Formula & Space group & System & Method & Remark & (1-/0) acceptor level above the valence band [eV] \\
\hline
ordered Mg₀.₅Zn₀.₅Se₀.₅S₀.₅ & R3m & substitutional lithium on the magnesium site & ML-r2SCAN with HSE06 band edges & further charges may be stable & 0.53 \\
CuAlSeO & I2₁2₁2₁ & vacancy on the copper sublattice & ML-HSE06 & further charges may be stable & 0.15 \\
β-HfB₂O₅ & - & interstitial oxygen & ML-r2SCAN with HSE06 band edges & further charges may be stable & 3.08 \\
Y₂HgS₄ & Pnma & mercury-on-sulfur antisite & ML-r2SCAN with HSE06 band edges & further charges may be stable & 2.58 \\
MgGa₂SiAs₄ & I4̄2m & substitutional lithium on the magnesium site & ML-r2SCAN with HSE06 band edges & further charges may be stable & 0.05 \\
orthorhombic bismuth metasilicate & Cmc2₁ & substitutional aluminum on the silicon site & ML-HSE06 & further charges may be stable & 0.44 \\
barium pyrovanadate & P2₁/c & vanadium-on-barium antisite & ML-HSE06 & further charges may be stable & 4.16 \\
CaCo₂MnO₆ & Cm & substitutional nitrogen on the oxygen site & ML-r2SCAN with HSE06 band edges & further charges may be stable & 2.09 \\
ordered In₀.₅Al₀.₅BeSe₂ & I4̄2m & vacancy on the indium sublattice & ML-r2SCAN with HSE06 band edges & further charges may be stable & 0.28 \\
Sr₃Al₃Si₂SbO₁₄ & P321 & substitutional carbon on the antimony site & ML-HSE06 & further charges may be stable & 1.92 \\
Na₃Mg₂Ge₂Sb₄P & P4̄m2 & germanium-on-antimony antisite & ML-r2SCAN with HSE06 band edges & further charges may be stable & 0.17 \\
C6H3O4N2Cl & C2/c & H on C's site & ML-r2SCAN with HSE06 band edges & further charges may be stable & 2.14 \\
MgTiIrIn & F4̄3m & substitutional tin on the indium site & ML-r2SCAN with HSE06 band edges & further charges may be stable & 1.03 \\
CdIn2Te4 & I-4 & Li on Cd's site & ML-r2SCAN+rVV10 with HSE06 band edges & further charges may be stable & 0.06 \\
cesium tin chloride & Pna2₁ & interstitial cesium & ML-DD-RSH-CAM & further charges may be stable & 3.24 \\
BaGa₄O₇ & Pmn2₁ & substitutional magnesium on the gallium site & ML-HSE06 & further charges may be stable & 1.00 \\